According to ML-r²SCAN, Sn16O31 [Fmm2, orthorhombic] (remark: without LO-TO splitting) has a top zone-centre optical mode of 789 cm^-1.
At the ML-HSE06+SOC level, Al0.3125Ga0.6875As0.875Sb0.125/ZnS0.75Se0.25 on GaAs(110) (remark: this method failed a lab check) shows a conduction band offset Ec(ZnS0.75Se0.25) − Ec(Al0.3125Ga0.6875As0.875Sb0.125) of -0.28 eV.
At the ML-r²SCAN level, the (111) surface of Li4Zn3Ga [P-4m2] shows a specific surface energy of 0.84 J/m2.
At the ML-r2SCAN+U level, Mn and Zn on each other's sites in Zn3Mn2O7 [Cmc21, orthorhombic] (charge: 0) shows an energy required to interchange two atoms on nearby lattice sites of 0.76 eV.
At the ML-r²SCAN level, Sr2Ga3Si4 [Cmc21, orthorhombic] shows a predicted electronic band gap of 0.00 eV.
At the ML-HSE06+SOC level, the AlGaAs (Al fraction 0.1875)/AlAsP (P fraction 0.6875) interface on a (001) AlAs0.5P0.5 substrate (remark: this method failed a lab check) shows a valence band offset Ev(Al0.1875Ga0.8125As) − Ev(AlAs0.3125P0.6875) of 0.87 eV.
According to an ML model of the study of a defect (r2SCAN, against HSE06's band edges), the Ge_Ga defect in Ga2O3 [C2/m, monoclinic] (remark: further charges may be stable) has a defect formation enthalpy at mid-gap EF under the growth conditions most favourable to the defect of -1.00 eV.
At the ML-r2SCAN+rVV10 level, the In(101)/B-ended ScB2(11−21) (aluminium diboride type) interface (remark: this method failed a lab check) shows an interfacial cleavage energy of 1.95 J/m2.